Estimates, from a fitted model

Columns: ML-estimated energy gap [electron volts]; ML-estimated Debye temperature [K]; ML-estimated heat of formation [eV per atom]
SrAg2SnS4 (I-42m) is 1.6 195 -0.9
bismuth aluminum sulfide Bi₁.₇₃Al₀.₂₇S₃ is 1.2 197 -0.45
K₀.₆₁Na₀.₃₉S₄PAg₂ is 2.9 226 -0.58
rhombohedral SCN (R3m) is 4.0 198 0.50
BaB₄S₇ is 3.6 346 -0.9
Ba(OH)I is 5.1 150 -2.1
La₄.₇₅Nd₀.₂₅Cu₆O₄S₇ is 2.2 314 -2.0
Ba9CN7 is 1.4 184 -0.78